Learned estimates of DFT results for known or invented materials (not simulated directly).

With ML-r2SCAN, we obtain for the (10-12) surface of NaAl3 [P63/mmc] a surface formation energy of 0.6 J/m².
With ML-r2SCAN, we obtain for NaInTe [Pnma] (remark: without LO-TO splitting) a highest-frequency Γ mode without LO–TO splitting of 177 cm-1.
With ML-r2SCAN, we obtain for Th₃ScAlC₂O₅ [#35] (remark: without LO-TO splitting) a highest-frequency Γ mode without LO–TO splitting of 779 cm-1.
Calculations on ZrSiTe₄ [#10] with ML-PBEsol + spin-orbit coupling yield an electron-phonon resistivity at 300 K of 71 micro-ohm cm.